Estimates, from a fitted model

ML-estimated thermal conductivity [W/(m K)]
Nb3O8 (niobium oxide) (space group Pmma): 4.10
K2NaGdI6 (potassium sodium gadolinium iodide): 0.59
YCoSb (yttrium cobalt antimonide): 2.45
AlSe3Y (space group R-3c): 1.34
Li0.9Ag0.1InS2 (lithium silver indium sulfide): 2.45
Cu8Ge3Se6S4: 1.72
CuF: 2.26
Cu0.27Ir0.73O2 (copper iridium oxide): 21.2
EuCs4As2: 0.52
Mg2Ge0.7Si0.3: 3.88
K7Pd3F19: 1.32
CuCo0.3Ge1.7S4: 1.74
YZn24PdGeAu15: 22.1
CdSnSb2 (cadmium tin antimonide): 3.41
Al0.4Ga3.6PbS7: 0.86
CuCo0.77Sn1.23S4 (copper cobalt tin sulfide): 1.49